Estimates, from a fitted model

Columns: ML-estimated E_g [eV]; ML-estimated static dielectric constant ε(0); ML-estimated linear coefficient of thermal expansion [10⁻⁶/K]
Sr2Ni0.88Zn0.12WO6: 3.2 17.9 10.8
cubic LiBr0.5Cl0.5 (space group Fm-3m): 7.9 12.2 45.5
Gd3Sb0.5Nb0.5O7: 4.2 22.6 8.8
Cs3SbSe4: 2.2 7.9 31.9
Sn0.88Ge0.12Se: 0.8 39.3 16.3
Ca5Sb3Cl: 1.3 18.9 17.8
Cd3NbOSe3: 1.6 12.5 11.0
KAg2PO4: 3.2 9.0 16.2
Gd2.68Sc1.32S6: 1.8 22.0 12.4
Be0.5Zn0.5Se: 3.7 8.4 8.2
B0.01Ga0.99As: 1.4 12.9 6.1
Lu0.6Sm0.4VO4: 3.6 11.2 4.5
Cs6CdTe4: 2.7 7.6 30.4
KLi2Br3O9: 5.6 6.5 46.3
BaCa2SnO5: 4.2 14.2 11.0
Cd0.5S0.6Se0.5Zn0.4: 2.3 9.9 6.6